Surrogate-model predictions (not simulated directly).

crystal  space group  theory  remark  result
a-Nb13.6Bi10.6Ti7.3La1.7O66.9  -  ML-r²SCAN+rVV10  a learned potential made the glass  Young's modulus 72 GPa
Rb2Ag2CeO4  C2/m  ML-r²SCAN  -  effective mass of holes 3.6 m_e